Predictions of a model fitted to DFT for real and hypothetical materials

With an ML model of a dielectric-dependent hybrid + spin-orbit coupling, we obtain for the interface of β-(AlxGa1−x)2O3 (x = 0.625) with β-Al1.25In0.25Ga0.5O3 (substrate: β-Al0.25Ga1.75O3(−201)) (remark: this method failed a lab check) a hole barrier from the first layer into the second of -0.19 eV.
With ML-r2SCAN+rVV10, quasi-harmonic to first order, we obtain for K7InGe2P4 [Pmn21, #31] a mean linear thermal expansion at 300 K by r2SCAN of 24.8 10⁻⁶/K.
Calculations on the interface of InxAl1−xAs (x = 0.0625) with GaP (substrate: GaAs(001)) with ML-HSE06 + spin-orbit coupling (remark: this method failed a lab check) yield a hole barrier from the first layer into the second of -0.21 eV.
With ML-DFT (r2SCAN), we obtain for BaMgS2 [I-42d] an electronic permittivity by r2SCAN of 4.40.
Calculations on monolayer MoSi2N4 on TiSe2 with ML-r2SCAN+rVV10 yield a unrelaxed work of separation of 0.29 J/m².
Calculations on a-SiO2/a-HfO2 (oxide layer: 50% Ho + 50% Ta) with ML-DFT (r2SCAN) (remark: a learned potential made the glass; this method failed a lab check; the HfO2 is largely crystalline) yield a threshold shift of -0.150 V.
With ML-DFT (r2SCAN), we obtain for a neutral Te vacancy in Ba11P4Te5 [Cmc21] (Te-rich) a formation energy of 4.29 eV.
With ML-DFT (r2SCAN), we obtain for Sc2CrB6 [Pbam, #55] a plasma frequency of 1.69 eV.
With ML-r2SCAN+rVV10, we obtain for Ga2Ti2TaNbO12 [Cmm2, #35] a hole mass of 1.95 m_e.
Calculations on Li2Si2O5 [Imm2, #44] with ML-DFT (r2SCAN) yield a hole mass of 4.2 m_e.
Calculations on La3NiPt2Sn3 [P-62m] with ML-DFT (r2SCAN) yield a predicted band gap of 0.00 eV.
With ML-DFT (r2SCAN), we obtain for MgCoIr [Imma, #74] a shear modulus of 68 GPa.
With ML-r2SCAN with HSE06 band edges, we obtain for the point defect N_O in Sb2(SO4)3 [P21/c, #14] (remark: further charges may be stable) a transition level above valence band (0/-1) of 1.36 eV.
With ML-HSE06 + spin-orbit coupling, we obtain for the interface of GaAs1−xSbx (x = 0.3125) with InxAl1−xAs (x = 0.375) (substrate: GaAs(001)) (remark: this method failed a lab check) an electron barrier from the first layer into the second of 0.15 eV.
With ML-r2SCAN+rVV10, we obtain for the (20-1) facet of Zn3In4S9 [C2, #5] a surface energy of 0.70 J/m².
Calculations on Ge-S-Si-Sb glass (26 at.% S, 13 at.% Si and 12 at.% Sb, balance Ge) with ML-r2SCAN with HSE06's shift (remark: a learned potential made the glass; this method failed a lab check) yield a predicted Tauc gap of 0.60 eV.
Calculations on the (110) facet of Sr2Mg2P2O [I4/mmm, #139] with ML-r2SCAN+rVV10 yield a surface energy of 1.10 J/m².
With an ML model of a learned potential, we obtain for As-Se-Te-Si glass (27 at.% Se, 23 at.% Te and 11 at.% Si, balance As) a density of 4.34 g/cm³.
Calculations on InAs/MgS0.5625Te0.4375 on InAs(110) with ML-HSE06 + spin-orbit coupling (remark: this method failed a lab check) yield an electron barrier from the first layer into the second of 1.44 eV.
Calculations on the point defect Al_Sn in MgBeSn2As4 [I-4, #82] with ML-hybrid DFT (HSE06) (remark: further charges may be stable) yield a transition level above valence band (0/-1) of 0.02 eV.
Calculations on the interface of BaxSr1−xTiO3 (x = 0.5) with CaZrO3 (substrate: K0.5Na0.5NbO3(001)) with an ML model of a dielectric-dependent hybrid + spin-orbit coupling (remark: this method failed a lab check) yield an electron barrier from the first layer into the second of 2.16 eV.
With ML-r2SCAN with HSE06's shift, we obtain for silicon aluminum bismuth oxide glass (Si0.62Al0.21Bi0.17O1.81) (remark: a learned potential made the glass; this method failed a lab check) a predicted Tauc gap of 4.84 eV.
Calculations on K4BaNi3O12 [Pmn21, #31] (evaluated at temperature T = 300 K) with ML-DFT (r2SCAN) yield an isotopically pure lattice thermal conductivity of 1.08 W/(m K).
Calculations on Cu3Lu deposited on a-HfO2 with ML-DFT (r2SCAN) (remark: a learned potential made the glass) yield a unrelaxed work of separation of 2.77 J/m².